Within ML-DFT (r2SCAN), K₇NiN₂ClO₁₂ (P312) is found to have a maximum thickness-shear electromechanical coupling coefficient k² of 1.1 %. Within ML-r²SCAN+rVV10 and r²SCAN, AgBi5Se8 (F-43m) is found to have a maximum thickness-shear electromechanical coupling coefficient k² of 0.0 %. Within ML-r²SCAN+rVV10 and r²SCAN, TeOF₂ (P2₁) is found to have a maximum thickness-shear electromechanical coupling coefficient k² of 21.5 %. BeSi₄Ag₈Hg₃S₁₆ (I-42m) was studied in ML-DFT (r2SCAN), where its maximum thickness-shear electromechanical coupling coefficient k² equals 8.4 %. Within ML-r²SCAN+U and HSE06, NaDyNiWO6 (P21) is found to have a maximum thickness-shear electromechanical coupling coefficient k² of 2.0 %. Cs₆Zn₄CuNiF₁₈ (I-4) was studied in ML-r²SCAN+U and HSE06, where its maximum thickness-shear electromechanical coupling coefficient k² equals 0.9 %. Li₂Ge₅PdO₁₀ (Pca2₁) was studied in ML-r²SCAN+U and HSE06, where its maximum thickness-shear electromechanical coupling coefficient k² equals 1.6 %. AgMgAsS₄ (Pc) was studied in ML-DFT (r2SCAN), where its maximum thickness-shear electromechanical coupling coefficient k² equals 2.9 %. Within ML-DFT (r2SCAN), SrMg2Al2N4 (Cm) is found to have a maximum thickness-shear electromechanical coupling coefficient k² of 2.4 %. Within ML-DFT (r2SCAN), ScNbPd2Sn2 (R3m) is found to have a maximum thickness-shear electromechanical coupling coefficient k² of 0.5 %. Within ML-r²SCAN+rVV10 and r²SCAN, Cd₂OS (Pmn2₁) is found to have a maximum thickness-shear electromechanical coupling coefficient k² of 17.1 %. Cs₃Co₂F₇ (C2) was studied in ML-r²SCAN+U and HSE06, where its maximum thickness-shear electromechanical coupling coefficient k² equals 0.1 %. Within ML-DFT (r2SCAN), Si₃As₄ (P-43m) is found to have a maximum thickness-shear electromechanical coupling coefficient k² of 0.9 %. La₂Ge₂Se₇ (P1) was studied in ML-r²SCAN and HSE06, where its maximum thickness-shear electromechanical coupling coefficient k² equals 6.6 %. Within ML-r²SCAN+rVV10 and r²SCAN, TaNbAg₆Se₈ (P-4m2) is found to have a maximum thickness-shear electromechanical coupling coefficient k² of 1.3 %. SnB₄Se₇ (Pmn2₁) was studied in ML-DFT (r2SCAN), where its maximum thickness-shear electromechanical coupling coefficient k² equals 1.1 %. Sr₂OS (Pmn2₁) was studied in ML-r²SCAN+rVV10 and r²SCAN, where its maximum thickness-shear electromechanical coupling coefficient k² equals 5.9 %. Sn₃Ge₂Pb₃S₈ (P2₁) was studied in ML-r²SCAN+rVV10 and r²SCAN, where its maximum thickness-shear electromechanical coupling coefficient k² equals 1.3 %. Eu₂SrGe₂O₇ (P-42₁m) was studied in ML-PBEsol+U, where its maximum thickness-shear electromechanical coupling coefficient k² equals 0.2 %. SrMnSO₆ (P312) was studied in ML-r²SCAN+U and HSE06, where its maximum thickness-shear electromechanical coupling coefficient k² equals 1.2 %. Within ML-r²SCAN+U and HSE06, Sr₄CaMn₂MoO₁₂ (R3m) is found to have a maximum thickness-shear electromechanical coupling coefficient k² of 2.2 %. Mg2Ge2AsP3 (C2) was studied in ML-r²SCAN+rVV10 and r²SCAN, where its maximum thickness-shear electromechanical coupling coefficient k² equals 0.5 %. Within ML-r²SCAN+rVV10 and r²SCAN, Tl2HgTiS4 (I-42m) is found to have a maximum thickness-shear electromechanical coupling coefficient k² of 9.5 %.